| Compound | Symmetry | System | Method | Remark | Result |
|---|---|---|---|---|---|
| Cu2HgSiS4 | Pmn21 | Hg and Cu on each other's sites, charge: 0 | ML-r2SCAN meta-GGA | - | formation energy of a close antisite pair 0.4 eV |
| bismuth (0001) on a β-YF3-structured yttrium fluoride (111) substrate | - | - | ML-r2SCAN+rVV10 | this method failed a lab check | work of separation 0.3 J m-2 |
| BaCuLaMn2O9Rh | P4mm, #99 | - | ML-r2SCAN+U | - | modulus of rigidity 90 GPa |
| Al7GaO12 | R-3, #148 | Cu_i | an ML model of the study of a defect (r2SCAN, against HSE06's band edges) | further charges may be stable | defect formation energy at mid-gap under the most favorable growth conditions 5.4 eV |